1. Sr2Ni17 in R-3m, (01-12) surface: ML-DFT-r2SCAN surface energy 1.66 J/m2
2. Sb–Te–Se glass (5 at.% Sb, 48 at.% Te and 47 at.% Se): ML-r²SCAN with HSE06's shift (remark: a learned potential made the glass; this method failed a lab check) estimated Tauc gap 0.70 eV
3. Ge–Te–Se glass (32 at.% Ge, 38 at.% Te and 30 at.% Se): ML-r²SCAN+rVV10 (remark: a learned potential made the glass) Young's modulus 19.4 GPa
4. rhombohedral Mn2CoWSe6 in R3, rhombohedral: ML-r²SCAN+U shear modulus 32.4 GPa
5. C6H9N3S in P-1, N vacancy: ML-DD-RSH-CAM (remark: further charges may be stable) transition level above valence band (0/-1) 3.94 eV
6. orthorhombic Ba3Am3CuC2S9 in Cmcm, orthorhombic, (001)-oriented surface: ML-RPBE adsorption energy of Cl by RPBE -0.76 eV
7. cubic La2Sc3Ga5F30 in Fm-3m, cubic: ML-DFT-r2SCAN hole mass 9.9 m_e
8. monoclinic Ba6SrPt in C2/m, monoclinic, (110)-oriented surface: ML-DFT-r2SCAN surface energy 0.31 J/m2
9. monoclinic Fr2RbS3 in C2/m, monoclinic, (001)-oriented surface: ML-DFT-r2SCAN ionization energy 2.77 eV
10. Hf5Te2 in I4/mmm: ML-r²SCAN+rVV10 plasma frequency 3.11 eV
11. monoclinic HgAu7TcSb7F48 in C2/c, monoclinic: ML-DFT-HSE06 electronic permittivity 2.52
12. cubic Ca2RhAg in Fm-3m, cubic: ML-DFT-r2SCAN plasma frequency 4.18 eV
13. rhombohedral Sr3Ge3Bi4Sb6 in R-3m, rhombohedral, Sb vacancy diffusion, path: the easiest: ML-r²SCAN+rVV10 on a learned potential's paths migration barrier 1.05 eV
14. rhombohedral ZnGe8N10 in R-3c, rhombohedral: ML-DFT-r2SCAN formation energy -0.03 eV/atom
15. InSb in F-43m, In migration by the interstitial mechanism, charge: 3, path: the easiest: ML-r²SCAN+rVV10 on a learned potential's paths migration barrier 0.65 eV
16. orthorhombic Pd3Pt4Sn in Pmma, orthorhombic: ML-DFT-r2SCAN estimated band gap 0.00 eV
17. Si0.4375Ge0.4375Sn0.125/Si0.3125Ge0.6875 interface, (001) orientation, at the in-plane lattice constant of Si0.75Ge0.25: ML-HSE06 + spin-orbit coupling (remark: this method failed a lab check) electron barrier from the first layer into the second 0.11 eV
18. orthorhombic ordered AlGeMo0.5W0.5P in Cmcm, orthorhombic, (110)-oriented surface: ML-DFT-r2SCAN work function 4.50 eV
19. Al0.125Ga0.875As/In0.125Al0.375Ga0.5As on GaAs(001): ML-HSE06 + spin-orbit coupling (remark: this method failed a lab check) hole barrier from the first layer into the second 0.08 eV
20. orthorhombic Ti6Pd5Cu in Immm, orthorhombic: ML-DFT-r2SCAN plasma frequency 4.31 eV
21. Ca5TiNiSe9 in P-4m2: ML-r²SCAN+rVV10 shear modulus 20.7 GPa
22. monoclinic Si2ZrO5S in P21/c, monoclinic, (100)-oriented surface: ML-r²SCAN+rVV10 ionization energy 7.23 eV
23. trigonal Ca10(VO4)6Te in P-3, trigonal, (10-11)-oriented surface, from the bulk band edges: ML-DFT-HSE06 ionization energy 5.48 eV
24. RaAlF5 in P21/c: ML-DFT-r2SCAN hole mass 14.4 m_e